Machine-learning estimates, not calculations

crystal	space group	case	functional	remark	result
4H-SiC	-	Br–Sc defect pair (BrSi–ScSi)	ML-estimated HSE06 hybrid DFT	shallow levels aren't counted	transition level above valence band (-1/-2) 2.87 eV
wurtzite AlN	-	Ge–Mn defect pair (GeAl–MnAl)	ML-HSE06 hybrid DFT	shallow levels aren't counted	transition level above valence band (+2/+1) 0.8 eV
HfZrO$_4$	Pc	Ba–La defect pair (BaHf–LaHf), alloy in an ordered configuration	estimated HSE06 hybrid DFT	shallow levels aren't counted	transition level above valence band (+1/0) 0.64 eV
α-Al$_2$O$_3$	-	pair made of a Ca-on-Al substitution and a vanadium interstitial	surrogate HSE06 hybrid DFT	shallow levels aren't counted	transition level above valence band (+2/+1) 2.79 eV
cubic diamond (C)	-	Ti–C defect pair ($\mathrm{Ti_{C}}$–$\mathrm{C_{i}}$)	surrogate HSE06 hybrid DFT	shallow levels aren't counted	transition level above valence band (+1/0) 1.15 eV
beta-Si$_3$N$_4$	-	B–Zr defect pair (BSi–ZrSi)	surrogate HSE06 hybrid DFT	shallow levels aren't counted	transition level above valence band (-2/-3) 5.59 eV
HfO2	Pca21	W on Hf's site next to W on Hf's site	ML-estimated HSE06 hybrid DFT	shallow levels aren't counted	transition level above valence band (-6/-8) 5.69 eV
low quartz (SiO$_2$)	-	S–Fe defect pair ($\mathrm{S_{O}}$–$\mathrm{Fe_{i}}$)	estimated HSE06 hybrid DFT	shallow levels aren't counted	transition level above valence band (+2/+1) 1.7 eV
zincite (ZnO)	-	C–Sn defect pair (CO–SnZn)	ML-HSE06 hybrid DFT	shallow levels aren't counted	transition level above valence band (+1/0) 2.33 eV
c-BN	-	C–P defect pair (CN–PN)	surrogate HSE06 hybrid DFT	shallow levels aren't counted	transition level above valence band (0/-1) 1.63 eV
zinc-blende ZnTe	-	C–F defect pair ($\mathrm{C_{Te}}$–$\mathrm{F_{i}}$)	estimated HSE06 hybrid DFT	shallow levels aren't counted	transition level above valence band (-2/-3) 1.17 eV
2H-WSe$_2$	-	C–Na defect pair (CSe–NaW)	ML-predicted HSE06 hybrid DFT	shallow levels aren't counted	transition level above valence band (-1/-2) 1 eV